Estimates, from a fitted model

# ML-estimated melting point [K]; ML-estimated bulk modulus [GPa]; ML-estimated thermal conductivity [W/(m K)]; ML-estimated Debye temperature θ_D [kelvin]; ML-estimated heat of formation [eV/atom]
Ru7C3 = 1871, 312, 15.8, 458, 0.10
SrNi = 1049, 35.3, 7.8, 202, -0.04
Rb1.22Cs0.78TeBr6 = 930, 13.7, 0.400, 124, -1.16
ClO (chlorine monoxide) = 157, 6.7, 2.28, 151, -0.15
CClP = 324, 7.4, 4.07, 158, 0.25
Ga3Mg2Se2 = 1046, 49.6, 1.97, 280, -0.77
Co3Li2S2 = 1183, 71, 4.11, 375, -0.67
Pt1.19Rb0.81 = 1186, 51, 14.5, 151, -0.17
NaSrBr3 = 851, 21.0, 0.74, 174, -2.22
NiFe2S4 = 1210, 79, 3.86, 370, -0.53
EuGeHgTe4 = 941, 27.7, 0.57, 141, -0.66
BaCo2MnO4 = 1572, 89, 2.21, 329, -1.90
In1.01Cr0.2Te2 = 934, 25.3, 0.83, 153, -0.37
Ta5Ge3 = 2445, 209, 9.7, 346, -0.40
HfPt2 = 2415, 209, 16.0, 243, -1.07
Ag9SbTe6 (I4/m) = 950, 44.7, 0.217, 138, -0.14